Estimates for ideal, clean interfaces

estimated r²SCAN+rVV10 gives Zr₂Se(100) on top of Ni₂In₃(0001) a work of interfacial separation of 1.38 J m-2. estimated r²SCAN+rVV10 predicts that InN(0001)B on top of KCuO₂(110) has a work of interfacial separation of 1.11 J m-2. estimated r²SCAN+rVV10 gives Mo₂C(101) on top of Ga(111) a work of interfacial separation of 3.33 J m-2. estimated r²SCAN+rVV10 gives KMgF₃(100) on top of Bi₂TeO₆(010) a work of interfacial separation of 1.14 J m-2. estimated r²SCAN+rVV10 gives Fm-3m Au(100) on P21/c MoO2(010) a work of interfacial separation of 0.67 J m-2. estimated r²SCAN+rVV10 predicts that Pb(111) bonded to Y-terminated YB₂(0001) (remark: this method has passed no lab check, and failed one on pairs that react) has a work of separation (WoS) of 1.77 J m-2. estimated r²SCAN+rVV10 predicts that LuMg(110) on top of TiTe₂(0001) has a work of interfacial separation of 1.61 J m-2. estimated r²SCAN+rVV10 predicts that Bi(0001) bonded to LaInO₃(100) (remark: this method failed a lab check: a work of adhesion's change between two substrates) has a work of separation (WoS) of 0.5 J m-2. estimated r²SCAN+rVV10 gives I4/mmm Gd2BiO2(103) on Fm-3m Th(100) a work of interfacial separation of 2.12 J m-2. estimated r²SCAN+rVV10 gives Zn(101̄0) on top of wurtzite CuI(101̄0) (remark: this method failed a lab check: work of separation) a work of interfacial separation of 0.59 J m-2. estimated r²SCAN+rVV10 predicts that ScPt(110) on top of TaSi₂(101̄0) has a work of interfacial separation of 3.17 J m-2. estimated r²SCAN+rVV10 gives ZnGa₂O₄(111) on top of BaBiO₃(001) a work of interfacial separation of 2.3 J m-2. estimated r²SCAN+rVV10 predicts that Ho(0001) on top of CsN₃(112) (remark: this method failed a lab check: work of separation) has a work of interfacial separation of 1.56 J m-2. estimated r²SCAN+rVV10 gives P63/mmc V2AlC(0001) on F-43m ZnTe(110) (remark: this method failed a lab check: work of separation) a work of interfacial separation of 2.34 J m-2. estimated r²SCAN+rVV10 gives TaO₂(100) on top of Ta₃N₅(001) (remark: this method failed a lab check: work of separation) a work of interfacial separation of 1.49 J m-2. estimated r²SCAN+rVV10 gives HfRu(111) on top of HoMg(100) a work of interfacial separation of 3.73 J m-2. estimated r²SCAN+rVV10 predicts that Hf(0001) bonded to Y-terminated YB₂(0001) (remark: this method has passed no lab check, and failed one on pairs that react) has a work of separation (WoS) of 2.59 J m-2. estimated r²SCAN+rVV10 gives MgAu(110) on top of TiO₂(101) [I4₁/amd] (remark: this method failed a lab check: work of separation) a work of interfacial separation of 0.98 J m-2. estimated r²SCAN+rVV10 gives Pd₇Se₄(110) on top of NbAu₂(101̄1) a work of interfacial separation of 2.77 J m-2. estimated r²SCAN+rVV10 predicts that Nb(110) bonded to NbN(110) (remark: this method has passed no lab check, and failed one on pairs that react) has a work of separation (WoS) of 4.13 J m-2. estimated r²SCAN+rVV10 gives hexagonal C(0001) on top of Ni₂B(101) a work of interfacial separation of 0.62 J m-2. estimated r²SCAN+rVV10 gives Sn₂S₃(101) on top of CeO₂(110) a work of interfacial separation of 0.66 J m-2. estimated r²SCAN+rVV10 gives VB(010) on top of SrNiF₆(101̄0) (remark: this method failed a lab check: work of separation) a work of interfacial separation of 3.22 J m-2. estimated r²SCAN+rVV10 gives Fm-3m Cu(100) on F-43m HfPdSn(110) (remark: this method failed a lab check: work of separation) a work of interfacial separation of 3.23 J m-2. estimated r²SCAN+rVV10 gives Bi₂Sn₂O₇(110) on top of Rb₂TeCl₆(100) a work of interfacial separation of 0.21 J m-2. estimated r²SCAN+rVV10 gives P63/mmc V2AlC(0001) on Pm-3m Ti3InN(100) a work of interfacial separation of 4.26 J m-2. estimated r²SCAN+rVV10 gives R-3 Y6WO12(11-20) on F-43m ZnS(110) a work of interfacial separation of 0.6 J m-2. estimated r²SCAN+rVV10 predicts that Mn₂Au(001) on top of NbGa₃(112) has a work of interfacial separation of 2.91 J m-2. estimated r²SCAN+rVV10 gives Na(100) on top of BaSnF₆(112̄0) (remark: this method failed a lab check: work of separation) a work of interfacial separation of 1.39 J m-2. estimated r²SCAN+rVV10 gives Sb₂Te(0001) on top of WC(101̄0) a work of interfacial separation of 1.06 J m-2. estimated r²SCAN+rVV10 gives P213 RhSi(100) on Pm-3m NbRh3(111) a work of interfacial separation of 4.16 J m-2. estimated r²SCAN+rVV10 predicts that ThP(100) on top of Ta₂GaC(0001) has a work of interfacial separation of 2.97 J m-2.